Machine-learning estimates, not calculations

Fm-3m NaBr(100) on P-3m1 MgI2(0001) / ML-predicted r2SCAN+rVV10 / work of separation: 0.17 J/m²
monoclinic Cu6Sn5 (001) on a rhombohedral Sb (01-15) substrate / ML-predicted r2SCAN+rVV10 / work of separation: 1.01 J/m²